Estimated by a model fitted to DFT

Within ML-r²SCAN+rVV10, the I4/mmm Gd2BiO2(001)/P2_13 CoSi(100) interface is found to have a work of separation of 2.4 J/m².
the F-43m BeSe(110)/R-3 CaPdF6(01-12) interface was studied in ML-r²SCAN+rVV10, where its work of separation equals 0.8 J/m².
the Imma BaAg2(011)/I-42d AgAlTe2(101) interface was studied in ML-r²SCAN+rVV10 (remark: this method failed a lab check: work of separation), where its work of separation equals 0.9 J/m².
Within ML-r²SCAN+rVV10, the P-6m2 WC(11-20)/R-3m B(10-11) interface (remark: this method failed a lab check: work of separation) is found to have a work of separation of 4.1 J/m².
Within ML-r²SCAN+rVV10, the Fm-3m NbN(100)/Fmmm Cs2P3(001) interface (remark: this method failed a lab check: work of separation) is found to have a work of separation of 0.4 J/m².
the P6_3/mmc Be(0001)/P6_3/mmc Tc(10-10) interface was studied in ML-r²SCAN+rVV10, where its work of separation equals 4.3 J/m².
the P4/mmm FeNi(100)/P4_2/mnm CrO2(110) interface was studied in ML-r²SCAN+rVV10, where its work of separation equals 2.3 J/m².
Within ML-r²SCAN+rVV10, the I4/mcm W2B(101)/P6/mmm YGa2(0001) interface is found to have a work of separation of 3.4 J/m².
Within ML-r²SCAN+rVV10, Ni(111) on NbO(110) (niobium monoxide structure) (remark: this method has passed no lab check, and failed one on pairs that react) is found to have a work of separation of 3.3 J/m².
Within ML-r²SCAN+rVV10, the P-3m1 HfSe2(0001)/R-3 CaSnO3(10-14) interface is found to have a work of separation of 0.4 J/m².
Within ML-r²SCAN+rVV10, Ir(111) on TaN(10−11) (ε-TaN type) (remark: this method has passed no lab check, and failed one on pairs that react) is found to have a work of separation of 3.8 J/m².
Within ML-r²SCAN+rVV10, the Pm-3n V3Sb(111)/P-3m1 La2O3(0001) interface (remark: this method failed a lab check: work of separation) is found to have a work of separation of 2.6 J/m².
the Pnma Sb2Se3(100)/Cmcm Sr2Ta2O7(010) interface was studied in ML-r²SCAN+rVV10, where its work of separation equals 0.3 J/m².
Within ML-r²SCAN+rVV10, the Immm K2PtS2(001)/P6_3mc AlN(10-10) interface is found to have a work of separation of 0.5 J/m².
the P6_3/mcm Sc5Ge3(0001)/P6_3/mmc Re(0001) interface was studied in ML-r²SCAN+rVV10, where its work of separation equals 3.5 J/m².
the Fd-3m MgCu2(111)/R-3m CaCN2(11-20) interface was studied in ML-r²SCAN+rVV10 (remark: this method failed a lab check: work of separation), where its work of separation equals 0.8 J/m².